junction between In0.6875Ga0.3125As and In0.875Ga0.125As0.375Sb0.625, (001) orientation, at the in-plane lattice constant of GaSb; ML-HSE06+SOC (remark: this method failed a lab check); valence band offset (first layer relative to the second layer) -0.46 eV
junction between In0.9375Al0.0625As0.875Sb0.125 and In0.125Al0.875As0.25Sb0.75, (110) orientation, at the in-plane lattice constant of In0.125Ga0.875Sb; ML-HSE06+SOC (remark: this method failed a lab check); valence band offset (first layer relative to the second layer) -0.07 eV
junction between In0.25Ga0.75As0.3125Sb0.6875 and CdSe, (001) orientation, at the in-plane lattice constant of ZnTe; ML-HSE06+SOC (remark: this method failed a lab check); valence band offset (first layer relative to the second layer) 1.31 eV
junction between Mg0.3125Zn0.6875O and Al0.1875Ga0.8125N, (0001) orientation, at the in-plane lattice constant of ZnO; ML-HSE06+SOC (remark: this method failed a lab check); valence band offset (first layer relative to the second layer) -0.13 eV